Machine-learning estimates, not calculations

| Formula | Functional | Remark | W_sep [J/m2] |
|---|---|---|---|
| Fm-3m CoSi2(111) on R-3m Y2C(0001) | ML-predicted r2SCAN+rVV10 | - | 3.81 |
| dicobalt silicide (100) (Pnma)/niobium pentoxide (111) (C2/c) interface | ML-predicted r2SCAN+rVV10 | this method failed a lab check: work of separation | 2.16 |
| tetrairon nitride (111) (Pm-3m)/calcium fluoride (110) (Fm-3m) interface | ML-predicted r2SCAN+rVV10 | this method failed a lab check: work of separation | 0.84 |
| rhodium(100) (Fm-3m)/indium antimonide (110) (F-43m) interface | ML-predicted r2SCAN+rVV10 | this method failed a lab check: work of separation | 2.81 |
| lithium(110) in contact with lithium tantalate (11−20) | ML-predicted r2SCAN+rVV10 | this method failed a lab check: a work of adhesion's change between two substrates | 1.6 |
| niobium nitride (10-10) (P-6m2)/YPd3(111) (Pm-3m) interface | ML-predicted r2SCAN+rVV10 | - | 2.33 |
| Fd-3m Pd13Te3(100) on Im-3m V(100) | ML-predicted r2SCAN+rVV10 | - | 4.51 |
| lanthanum copper oxysulfide (001) (P4/nmm)/calcium chloride (100) (Pnnm) interface | ML-predicted r2SCAN+rVV10 | - | 0.53 |
| TiW(111) (Fd-3m) [bcc (111)]/CaSnF6(01-12) (R-3) interface | ML-predicted r2SCAN+rVV10 | this method failed a lab check: work of separation | 3.66 |
| CaZn2P2(10-11) (P-3m1)/cadmium telluride (110) (F-43m) interface | ML-predicted r2SCAN+rVV10 | - | 0.38 |
| alumina(0001) (R-3c)/ZnPtF6(01-12) (R-3) interface | ML-predicted r2SCAN+rVV10 | - | 0.75 |
| Zr3AlN(021) (Cmcm)/nickel ditelluride (0001) (P-3m1) interface | ML-predicted r2SCAN+rVV10 | - | 2.13 |
| nickel carbide (01-12) (R-3c)/thorium(100) (Fm-3m) interface | ML-predicted r2SCAN+rVV10 | - | 4.18 |
| lead(111) (Fm-3m)/SrMg(110) (Pm-3m) interface | ML-predicted r2SCAN+rVV10 | - | 1.24 |
| gadolinium aluminate (001) (Pnma)/ceria(110) (Fm-3m) interface | ML-predicted r2SCAN+rVV10 | - | 2.14 |
| beryllium telluride (100) (F-43m)/sodium yttrium sulfide (10-14) (R-3m) interface | ML-predicted r2SCAN+rVV10 | - | 0.94 |
| Fd-3m ZrMo2(111) on I4/mcm Co2B(110) | ML-predicted r2SCAN+rVV10 | - | 5.07 |
| Cs2HgO2(001) (I4/mmm)/thorium tetrachloride (001) (I4_1/amd) interface | ML-predicted r2SCAN+rVV10 | - | 0.27 |
| zirconium(0001) (P6_3/mmc)/yttrium oxyfluoride (01-12) (R-3m) interface | ML-predicted r2SCAN+rVV10 | this method failed a lab check: work of separation | 1.42 |
| CuZn(110) on BaF2(110) (fluorite structure) | ML-predicted r2SCAN+rVV10 | this method failed a lab check: a work of adhesion's change between two substrates | 0.38 |
| Fm-3m PmPo(100) on I41md NbAs(101) | ML-predicted r2SCAN+rVV10 | - | 1.64 |
| Pm-3m TbMg(111) on Fm-3m BaS(100) | ML-predicted r2SCAN+rVV10 | this method failed a lab check: work of separation | 0.92 |
| Pt(111) on LaOBr(001) (matlockite structure) | ML-predicted r2SCAN+rVV10 | this method failed a lab check: a work of adhesion's change between two substrates | 0.55 |
| Ga(010) on CdF2(111) (fluorite structure) | ML-predicted r2SCAN+rVV10 | this method failed a lab check: a work of adhesion's change between two substrates | 0.99 |
| LaZn(110) (Pm-3m)/cesium hexachloroplatinate (110) (Fm-3m) interface | ML-predicted r2SCAN+rVV10 | this method failed a lab check: work of separation | 1.5 |
| sodium selenide (110) (Fm-3m)/copper tantalum sulfide (110) (P-43m) interface | ML-predicted r2SCAN+rVV10 | - | 0.67 |
| tungsten(110) (Im-3m)/Pt2Ge(10-11) (P-62m) interface | ML-predicted r2SCAN+rVV10 | - | 4.46 |
| P4/nmm InBi(102) on Fd-3m NdPt2(111) | ML-predicted r2SCAN+rVV10 | - | 2.09 |
| lithium tantalate (11-20) (R3c)/lanthanum aluminate (11-20) (R-3c) interface | ML-predicted r2SCAN+rVV10 | - | 3.38 |
| Zr5Al3C(10-10) (P6_3/mcm)/platinum diselenide (0001) (P-3m1) interface | ML-predicted r2SCAN+rVV10 | - | 1.54 |
| scandium monogermanide (001) (Cmcm)/neodymium oxychloride (001) (P4/nmm) interface | ML-predicted r2SCAN+rVV10 | this method failed a lab check: work of separation | 0.5 |
| Im-3m Ta(110) on R-3c LaCuO3(10-14) | ML-predicted r2SCAN+rVV10 | - | 6.2 |